formula  theory  remark  result
amorphous Ge21Y12Te60S7  ML-r2SCAN meta-GGA  a learned potential made the glass  low-frequency dielectric constant 24.7
KTaO₃/YAl₀.₇₅Sc₀.₂₅O₃ heterojunction, (001) orientation, at the in-plane lattice constant of LaAlO₃  an ML model of a dielectric-dependent hybrid + SOC  this method failed a lab check  valence band step from YAl₀.₇₅Sc₀.₂₅O₃ to KTaO₃ 0.01 eV